Estimated by a model fitted to DFT

1. Fm-3m Ni(100) on P4/nmm PaAs2(001): surrogate r²SCAN+rVV10 interfacial work of separation 3.21 J/m²
2. Ti3InN(111) on top of ThP(100): surrogate r²SCAN+rVV10 interfacial work of separation 2.32 J/m²
3. Ru(0001) on LiGaO2(010) (β-NaFeO2 structure): surrogate r²SCAN+rVV10 (remark: this method failed a lab check: a work of adhesion's change between two substrates) interfacial work of separation 1.8 J/m²
4. Ama2 Sr2SnS4(010) on R3m CsGeI3(11-20): surrogate r²SCAN+rVV10 interfacial work of separation 0.32 J/m²
5. CaMoO4(001) on top of Ca2Ta2O7(100): surrogate r²SCAN+rVV10 interfacial work of separation 1.05 J/m²
6. Nd(0001) on top of CaAg(111): surrogate r²SCAN+rVV10 interfacial work of separation 1.44 J/m²
7. Au(001) in contact with LiNbO3(11−20): surrogate r²SCAN+rVV10 (remark: this method failed a lab check: a work of adhesion's change between two substrates) interfacial work of separation 0.67 J/m²
8. Tl(0001) in contact with ScN(001): surrogate r²SCAN+rVV10 (remark: this method failed its lab check) interfacial work of separation 0.67 J/m²
9. V(110) in contact with B-terminated ReB2(0001): surrogate r²SCAN+rVV10 (remark: this method has passed no lab check, and failed one on pairs that react) interfacial work of separation 5.39 J/m²
10. PtSe2(0001) on top of Ni2In3(0001): surrogate r²SCAN+rVV10 interfacial work of separation 0.76 J/m²
11. TiAlN2(001) [rock salt (100)] on top of NaF(100): surrogate r²SCAN+rVV10 (remark: this method failed a lab check: work of separation) interfacial work of separation 0.64 J/m²
12. YRh2(111) on top of Ho(0001): surrogate r²SCAN+rVV10 interfacial work of separation 3.49 J/m²
13. LaSn3(110) on top of Ge(110): surrogate r²SCAN+rVV10 (remark: this method failed a lab check: work of separation) interfacial work of separation 1.58 J/m²
14. TiRu(110) on top of Pd3S(001): surrogate r²SCAN+rVV10 interfacial work of separation 3.54 J/m²
15. P-3m1 CaMg2As2(0001) on I-42d CuPN2(100): surrogate r²SCAN+rVV10 interfacial work of separation 2.67 J/m²
16. LaSn3(100) on top of ErSb(100): surrogate r²SCAN+rVV10 interfacial work of separation 1.07 J/m²